Machine-learning estimates, not calculations

ML-estimated r²SCAN+rVV10 gives the interface between Os(0001) and fluorite-type CdF2(111) (remark: this method failed a lab check: a work of adhesion's change between two substrates) a W_sep of 1.15 J/m².
ML-estimated r²SCAN+rVV10 predicts that InBr(010) with a TaIr3(111) overlayer (remark: this method failed a lab check: work of separation) has a W_sep of 1.34 J/m².
ML-estimated r²SCAN+rVV10 gives BiGaO3(001) with an AlN(11-20) overlayer a W_sep of 2.63 J/m².
ML-estimated r²SCAN+rVV10 gives PtTe2(0001) with a ScTe(10-13) overlayer a W_sep of 1.33 J/m².
ML-estimated r²SCAN+rVV10 gives Ru(10-10) with a HfTe3(001) overlayer a W_sep of 2.06 J/m².
ML-estimated r²SCAN+rVV10 predicts that Ba3SiO5(112) with a RbHoO2(10-14) overlayer has a W_sep of 0.7 J/m².
ML-estimated r²SCAN+rVV10 gives Ca3SiO(001) with a BP(110) overlayer a W_sep of 1.21 J/m².
ML-estimated r²SCAN+rVV10 predicts that C2/m Nb2Se(001) on P213 PtAl(100) has a W_sep of 1.53 J/m².
ML-estimated r²SCAN+rVV10 gives NaCl(100) with a LaH2(110) overlayer (remark: this method failed a lab check: work of separation) a W_sep of 0.53 J/m².
ML-estimated r²SCAN+rVV10 gives PtGe(011) with a hexagonal NbN(10-10) overlayer a W_sep of 1.18 J/m².
ML-estimated r²SCAN+rVV10 gives CoAl(110) on TiB(210) (FeB structure) (remark: this method has passed no lab check, and failed one on pairs that react) a W_sep of 4.46 J/m².
ML-estimated r²SCAN+rVV10 predicts that Pd(111) with a Ti2GaN(0001) overlayer has a W_sep of 5.65 J/m².